Estimated by a model fitted to DFT

With ML-HSE06, we obtain for Ba on Zr's site next to Ca on Zr's site in monoclinic ZrO2 in P21/c (remark: shallow levels aren't counted) an ε(-4/-2) − Ev of 2.27 eV.

Calculations on a W_Zr-Mn_Hf pair in ordered Hf0.5Zr0.5O2 in #7 (modeled as an ordered alloy) with ML-estimated HSE06 (remark: shallow levels aren't counted) yield an ε(-4/-3) − Ev of 5.09 eV.